crystal	symmetry	system	functional	remark	result
GaN (10-10) with a Nb5Si3 overlayer	-	-	ML-r²SCAN with HSE06 band edges	this method failed a lab check	n-type Schottky barrier 0.90 eV
monolayer InSe on V(110)	-	-	ML-r²SCAN+rVV10	-	unrelaxed work of separation W_sep 4.69 J/m2
hexagonal Er (10-10)/tetragonal MgF2 (110)	-	-	ML-r²SCAN+rVV10	this method failed a lab check	work of separation W_sep 0.94 J/m2
Hg0.625Zn0.375Se/In0.875Ga0.125As on InAs(001)	-	-	ML-HSE06 + SOC	this method failed a lab check	conduction-band edge of the second layer above that of the first layer 0.20 eV
film of Ta (110) on Si2N2O (010) (sinoite structure)	-	-	ML-r²SCAN+rVV10 with HSE06 band edges	-	n-type Schottky barrier 3.69 eV
Sr4Dy2ZrO9	P-1, triclinic	-	ML-HSE	-	high-frequency dielectric constant ε∞ 3.56
amorphous Ga57As7S36	-	-	ML-r²SCAN+D3	a learned potential made the glass	estimated band gap excluding tail states 1.91 eV
Ga2O3	C2/m	Na on Ga's site	an ML model of the study of a defect (r²SCAN, against HSE06's band edges, with one trapped carrier's self-interaction removed)	further charges may be stable	formation energy of the defect with the Fermi level at mid-gap, under growth conditions that favour it 3.40 eV